Estimates from a network trained on simulations for real and hypothetical materials (not first-principles results).

crystal & space group & system & method & remark & result \\
\hline
Y4PdTeS2 & P2/m & - & ML-r2SCAN+rVV10 & - & plasma frequency 2.81 eV \\
GaAlN$_2$ & P3m1 & Ge$_\text{N}$ defect & ML-r2SCAN with HSE06 band edges & further charges may be stable & transition level above valence band (0/-1) 2.48 eV \\